Surrogate-model predictions

Compound & Functional & Remark & Work of separation [J/m²] \\
\hline
trigonal SnSe2 (0001) with a tetragonal Nb5Se4 (110) overlayer & surrogate r2SCAN+rVV10 & this method failed a lab check: work of separation & 0.59 \\
bcc V (111) with an orthorhombic V6Si5 (110) overlayer & surrogate r2SCAN+rVV10 & - & 5.2 \\
Fm-3m ErSb(100) on P63/mmc PdTe(10-10) & surrogate r2SCAN+rVV10 & - & 0.7 \\
L12 NbIr3 (100) with a CsCl-type PrHg (111) overlayer & surrogate r2SCAN+rVV10 & - & 3.74 \\
B2 YAg (111) with a tetragonal Ti3Ge (110) overlayer & surrogate r2SCAN+rVV10 & - & 2.36 \\
I4/mmm ZrAl3(101) on Cmcm YGe(010) & surrogate r2SCAN+rVV10 & - & 2.22 \\
cubic In2O3 (110) with a columbite CaNb2O6 (010) overlayer & surrogate r2SCAN+rVV10 & - & 1.34 \\
Pm-3m NbIr3(100) on Pm-3m HoHg(100) & surrogate r2SCAN+rVV10 & - & 4.43 \\